Estimated by a model fitted to DFT

Formula; Functional; Remark; Work of separation W_sep [J/m2]
Hf (0001) in contact with Y₂Si₂O₇ (111); estimated r2SCAN+rVV10; this method failed a lab check: a work of adhesion's change between two substrates; 1.64
film of GaP (100) on InGaP₂ (001) [zincblende (100)]; estimated r2SCAN+rVV10; -; 2.21
Pnma YAlO3(001) on Pm-3m UO3(110); estimated r2SCAN+rVV10; -; 1.41
film of BAs (110) on HoAuSn (110); estimated r2SCAN+rVV10; -; 1.78
film of Ru (0001) on Pd₂B (010); estimated r2SCAN+rVV10; -; 3.63
Cmcm ScGe(010) on I4/mcm TiSb2(101); estimated r2SCAN+rVV10; -; 1.6
film of TaS₂ (0001) on Fe₃Si (100); estimated r2SCAN+rVV10; -; 2.6
film of Pb (110) on t-HfO₂ (100); estimated r2SCAN+rVV10; this method failed a lab check: work of separation; 0.7